This document contains no calculations or measurements, only machine-learned estimates of what each named method would give. Some random noise has been added.

Q: What is the ML-r2SCAN+rVV10 relaxed separation work for Pt(001) deposited over 3.7 atoms of B per square nanometre on rutile-type TiO2(100) (remark: this method failed a lab check: a work of adhesion's change between two substrates)? A: 1.0 J/m².
Going by ML-HSE06, the pair binding energy (neutral charge states, negative if unbound) for a defect pair in Ge with one Mn atom in an interstitial position next to C at an interstitial site should be 2.5 eV.
For the interface segregation energy of interstitial Sc in the interfacial region of PtSn4 (relaxed from COD 1522862)/Si(110) (remark: an idealized interface), ML-r2SCAN yields -2.6 eV.
Applied to Ge (Fd-3m) containing an interstitial B atom attached to a monovacancy with one N substituted in its first shell, ML-HSE06 gives the trap binding energy (last interstitial only, all species neutral, positive if trapped) as 4.27 eV.
If you need the defect-defect binding energy for an interstitial H atom as a nearest neighbour of interstitial Au in HfO2 (P21/c) (remark: all defects neutral), ML-HSE06 gives about 2.6 eV.
Note on the Pd(001)/Al2O3(11-20) (corundum structure) interface after the addition of Cl at 0.89 monolayer coverage (remark: not checked against measurements): relaxed work of separation (cost per unit area of detaching the film, with the impurity on the more favourable face) with ML-r2SCAN is 0.35 J/m².
Estimated segregation energy (dopant energy at the best interface site minus that inside the semiconductor) for the TiSi2/SiGe(110) interface with the C interstitial (remark: an idealized interface) (ML-r2SCAN): -3.0 eV.
For a system consisting of the 1NN complex of Zr on the Sr sublattice with a single La atom replacing Ti in SrTiO3, the ML-HSE06 neutral complex binding energy is about 3.8 eV.
Applied to F occupying one Ge site and a single Ba atom replacing Si on neighbouring sites in SiGe (remark: all defects neutral), ML-HSE06 gives the binding energy as 3.7 eV.
Evaluating the defect-pair binding energy for the first-neighbour pair formed by the O monovacancy and one Sb atom in place of a host O atom in Al2O3 (C2/m) (remark: all defects neutral) with ML-HSE06 gives 3.0 eV.
In this work, the neutral complex binding energy for the 1NN complex of an interstitial Ni atom with a single Sb atom replacing Si in SiGe, ordered as zinc blende (the real alloy is random) at the ML-HSE06 level is about 0.2 eV.
For a pair of adjacent defects in orthorhombic Si2N2O comprising Mg at a site normally held by Si and a vacancy left by a missing Si atom, the pairing energy (isolated neutral defects minus neutral pair, positive if bound) at the ML-HSE06 level of theory is 3.0 eV.
